Machine-learning estimates for possibly hypothetical materials (not first-principles results):

formula & symmetry & case & method & remark & result \\
\hline
FrFe2Cl7 & #11 & - & ML-HSE06 & - & estimated energy band gap 3.38 eV \\
CuAu(101) bonded to Sr-terminated SrSnO3(010) & - & - & ML-r2SCAN+rVV10 with HSE06 band edges & - & Φ_Bn 0.96 eV \\
Tl2Cu3Ir9O22 & #160 & - & ML-r2SCAN & - & estimated energy band gap 0.00 eV \\
Cd0.8125Zn0.1875Se/Al0.4375In0.5625P heterojunction on InP(001) & - & - & ML-HSE06 with spin–orbit coupling & this method failed a lab check & ΔE_c (second layer relative to the first layer) 0.72 eV \\
In0.5Al0.375Ga0.125As0.125P0.875/Ga0.4375In0.5625P heterojunction on GaAs(001) & - & - & ML-HSE06 with spin–orbit coupling & this method failed a lab check & ΔE_c (second layer relative to the first layer) -0.16 eV \\
Co3InP & #221 & neutral V_P defect, phosphorus-rich environment & ML-r2SCAN & - & formation enthalpy 2.83 eV \\
C8H8FN3O5Ru & #2 & - & ML-HSE06 & - & estimated energy band gap 3.56 eV \\
Ba3(PO4)2 & R-3m & - & ML-r2SCAN & - & average linear thermal expansion coefficient at 300 K 15.1 ×10⁻⁶ K⁻¹ \\
crystalline Tc3Ir on amorphous HfSiO4 & - & - & ML-r2SCAN & a learned potential made the glass & rigid work of separation 1.31 J/m^2 \\
MgAl2 & I41/amd & Al migration by the interstitial mechanism, path: the easiest & ML-r2SCAN on a learned potential's paths & - & barrier height for migration 0.12 eV \\
CdZnSn2 & #14 & - & ML-r2SCAN & - & estimated energy band gap 0.00 eV \\
In0.5625Ga0.4375As0.0625P0.9375/Al0.1875Ga0.8125As0.5625Sb0.4375 heterojunction on GaAs(001) & - & - & ML-HSE06 with spin–orbit coupling & this method failed a lab check & ΔE_v (first layer relative to the second layer) -0.89 eV \\
Fm-3m KCl(110) on P63/mmc Ti(0001) & - & - & ML-r2SCAN+rVV10 & this method failed a lab check & work of separation 0.99 J/m^2 \\
Sr2Ag4ZnGd3 & #115 & - & ML-r2SCAN & - & estimated energy band gap 0.00 eV \\
amorphous Si43La36Sc21 oxide & - & - & ML-r2SCAN & a learned potential made the glass & estimated band gap including tail states 4.47 eV \\
CoTi3S6 & #163 & - & ML-r2SCAN & without LO-TO splitting & highest-frequency Γ mode without LO–TO splitting 381 1/cm \\